Estimates, from a fitted model

For each compound: ML-estimated fundamental band gap [electron volts]; ML-estimated formation enthalpy [eV/atom]
SrHgS0.06O1.94, 3.2, -1.89
Tb2Si2S2O5, 4.3, -3.09
As0.62P0.38In, 0.73, -0.33
LiSnGaS4, 3.0, -0.91
Rb4SnTe3 [P4/ncc], 1.9, -0.95
K2NiH4W2O10, 3.4, -1.78
Co0.0499Sn0.9471S, 1.0, -0.49
CsPSe1.2S4.8, 2.6, -0.57